Machine-learning estimates, not calculations

According to estimated r2SCAN+rVV10, Pm-3m YMg(111) on P-3m1 ZrTe2(0001) has an ideal work of separation of 1.63 J m⁻².
According to estimated r2SCAN+rVV10, the Cu3Au(111)–rutile-type ZnF2(110) interface (remark: this method failed a lab check: a work of adhesion's change between two substrates) has an ideal work of separation of 0.68 J m⁻².
At the estimated r2SCAN+rVV10 level, Au(111) (Fm-3m)/HfRu(110) (Pm-3m) shows an ideal work of separation of 3.48 J m⁻².
According to estimated r2SCAN+rVV10, the Sr(111)–orthorhombic perovskite-type LaScO3(001) interface (remark: this method failed a lab check: a work of adhesion's change between two substrates) has an ideal work of separation of 0.8 J m⁻².
At the estimated r2SCAN+rVV10 level, the Sc(0001)–fluorite-type CoSi2(111) interface (remark: this method has passed no lab check, and failed one on pairs that react) shows an ideal work of separation of 3.93 J m⁻².
At the estimated r2SCAN+rVV10 level, I4/mcm Nb5Ge3(110) on Fm-3m KI(110) (remark: this method failed a lab check: work of separation) shows an ideal work of separation of 0.72 J m⁻².
According to estimated r2SCAN+rVV10, Fm-3m La(111) on P63/mmc VP(10-10) has an ideal work of separation of 2.76 J m⁻².
According to estimated r2SCAN+rVV10, YB4(001) (P4/mbm)/ZnAl2S4(100) (Fd-3m) (remark: this method failed a lab check: work of separation) has an ideal work of separation of 2.16 J m⁻².
At the estimated r2SCAN+rVV10 level, LuS(100) (Fm-3m)/TiSi2(001) (Cmcm) shows an ideal work of separation of 1.58 J m⁻².
At the estimated r2SCAN+rVV10 level, Cu2GeS3(010) (Cc)/ZnS(110) (F-43m) shows an ideal work of separation of 1.3 J m⁻².
At the estimated r2SCAN+rVV10 level, Cmce CoGe2(110) on I-42d ZnSiAs2(101) (remark: this method failed a lab check: work of separation) shows an ideal work of separation of 1.54 J m⁻².
According to estimated r2SCAN+rVV10, BaMoO4(001) (I41/a)/Pr2O3(0001) (P-3m1) has an ideal work of separation of 0.95 J m⁻².
At the estimated r2SCAN+rVV10 level, MoSe2(0001) (P63/mmc)/ZnCr2O4(111) (Fd-3m) shows an ideal work of separation of 0.31 J m⁻².
At the estimated r2SCAN+rVV10 level, AlAs(110) (F-43m)/AlInAs2(100) (P-4m2) [zincblende (110)] shows an ideal work of separation of 1.87 J m⁻².
At the estimated r2SCAN+rVV10 level, PrOBr(001) (P4/nmm)/AcOBr(001) (P4/nmm) shows an ideal work of separation of 0.56 J m⁻².
At the estimated r2SCAN+rVV10 level, the Li(110)–C40-type TaSi2(10−11) interface (remark: this method has passed no lab check, and failed one on pairs that react) shows an ideal work of separation of 1.99 J m⁻².